Task: estimate the ML-r2SCAN+U result for Cs2Ti2MnVO9 (I4/mmm).
Answer: electron effective mass 2.69 mₑ

Task: estimate the ML-r²SCAN result for Au<sub>5</sub>Ge<sub>4</sub>La<sub>5</sub>Si<sub>6</sub> (R3).
Answer: ΔH<sub>f</sub> -0.69 eV atom⁻¹